Estimates, from a fitted model

For each compound: ML-estimated thermal conductivity [W/m·K]; ML-estimated melting point T_m [kelvin]; ML-estimated shear modulus [GPa]; ML-estimated formation enthalpy [eV/atom]; ML-estimated linear thermal expansion coefficient [ppm/K]
Ir0.9As0.84O0.95Se0.05 [P213] is 11.1, 1711, 110, -0.93, 5.9
Mg(Si2Rh3)2 is 19.6, 1896, 80, -0.82, 11
Hf3Co3Sb4 is 4.66, 1764, 79, -0.62, 9
HfV0.9163Ta0.0187 is 13.3, 1784, 33, -0.06, 7.4
KLuF4 (potassium lutetium tetrafluoride) is 2.98, 1287, 25, -3.97, 19
LiY0.97Er0.03F4 [I41/a] is 5.4, 1098, 36, -4.06, 12
RbAg5Te3 is 0.193, 1039, 11, -0.34, 28
SBr4 (sulfur tetrabromide) is 0.98, 308, 4.8, -0.13, 38
LuSb0.01Sc0.99O3 is 3.08, 2433, 90, -3.90, 9
YbGa3Br12 is 0.80, 540, 5.7, -1.30, 23
Pd2Si0.9B0.1 is 24.0, 1430, 51, -0.62, 15
CrAsTe3 [R-3, #148] is 1.43, 918, 19, -0.22, 13
MgIn2 is 69, 665, 11, -0.13, 26
Sc0.94Yb0.06YO3 is 3.31, 2445, 90, -3.96, 9
CrAs2 (chromium diarsenide) is 6.4, 1324, 80, -0.22, 12
RbSn2Cl5 is 0.57, 574, 9, -1.41, 33